Properties predicted by machine learning for known or invented materials (not simulated directly)

When N on O's site in CuInO2 (R-3m) is calculated with ML-hybrid DFT (HSE06) (remark: further charges may be stable), the (-/0) acceptor level above the valence band is 0.51 eV. When a Zn antisite on the Se site in orthorhombic Zn<sub>2</sub>MgSe<sub>3</sub> (Imm2) is calculated with ML-r2SCAN with HSE06 band edges (remark: further charges may be stable), the (-/0) acceptor level above the valence band is 2.47 eV. When N on the S site in monoclinic BiCsS<sub>2</sub> (P2<sub>1</sub>/c) is calculated with ML-r2SCAN with HSE06 band edges (remark: further charges may be stable), the (-/0) acceptor level above the valence band is 1.11 eV. We ran ML-hybrid DFT (HSE06) on F on Te's site in Mg2Zn3TeS4 (I-4m2) (remark: further charges may be stable) and found that its (-/0) acceptor level above the valence band is 1.81 eV.